Machine-learning estimates, not calculations

Task: estimate the estimated r²SCAN+rVV10 result for the Ni (100) (Fm3̄m)/SrMoO₄ (001) (I4₁/a) interface (remark: this method failed a lab check: work of separation).
Answer: work of separation 1.18 J m⁻²

Task: estimate the estimated r²SCAN+rVV10 result for the Pd₃Te₂ (021) (Cmcm)/Ru (101̄0) (P6₃/mmc) interface.
Answer: work of separation 3.25 J m⁻²

Q: What does estimated r²SCAN+rVV10 give for Cmce Ga(100) on P42/mnm IrO2(101)?
A: The work of separation is 2.68 J m⁻².

Q: What does estimated r²SCAN+rVV10 give for the Fe₂O₃ (011̄2) (R3̄c)/C (110) (Fd3̄m) interface?
A: The work of separation is 1.91 J m⁻².

Q: What does estimated r²SCAN+rVV10 give for the FeRh (110) (Pm3̄m)/Mo₂N (101) (I4₁/amd) interface?
A: The work of separation is 4.37 J m⁻².

Task: estimate the estimated r²SCAN+rVV10 result for the PtIn₂ (110) (Fm3̄m)/CsICl₂ (011̄2) (R3̄m) interface (remark: this method failed a lab check: work of separation).
Answer: work of separation 0.62 J m⁻²

Task: estimate the estimated r²SCAN+rVV10 result for the YScO₃ (110) (Pnma)/Tm₂O₂S (0001) (P3̄m1) interface.
Answer: work of separation 1.59 J m⁻²

Task: estimate the estimated r²SCAN+rVV10 result for Im-3m W(110) on Cmce CoGe2(201).
Answer: work of separation 4.17 J m⁻²

Q: What does estimated r²SCAN+rVV10 give for the Cu₃Au (111) (Pm3̄m)/VIr₃ (100) (Pm3̄m) interface?
A: The work of separation is 4.19 J m⁻².

Task: estimate the estimated r²SCAN+rVV10 result for the Al (110) (Fm3̄m)/ZrSiS (001) (P4/nmm) interface.
Answer: work of separation 0.78 J m⁻²

Task: estimate the estimated r²SCAN+rVV10 result for Pnma Ir3Si4(100) on P4/nmm SmSF(001) (remark: this method failed a lab check: work of separation).
Answer: work of separation 1.27 J m⁻²

Q: What does estimated r²SCAN+rVV10 give for the Co₂MnSi (110) (Fm3̄m)/ZrAl₃ (001) (I4/mmm) interface?
A: The work of separation is 3.55 J m⁻².

Task: estimate the estimated r²SCAN+rVV10 result for P63/mmc Co(0001) on I4/mmm Pt2Si(112).
Answer: work of separation 3.82 J m⁻²

Task: estimate the estimated r²SCAN+rVV10 result for the Au (110) (Fm3̄m)/SrHfO₃ (001) (Pnma) interface (remark: this method failed a lab check: work of separation).
Answer: work of separation 1.15 J m⁻²

Task: estimate the estimated r²SCAN+rVV10 result for Pmc21 AlInN2(010) [wurtzite (10-10)] on P2/c InTaO4(010).
Answer: work of separation 2.31 J m⁻²

Q: What does estimated r²SCAN+rVV10 give for the Ba₂ZnO₃ (001) (C2/c)/CuGaO₂ (011̄2) (R3̄m) interface?
A: The work of separation is 1.23 J m⁻².